Surrogate-model predictions

Task: estimate the surrogate HSE06 result for a nearest-neighbor pair of tellurium substituting for oxygen and an In_Hf substitution in monoclinic HfO2 (P21/c).
Answer: energy lowering upon pairing, In_Hf(-1) + Te_O(-1) → In_Hf–Te_O(-2) 0.6 eV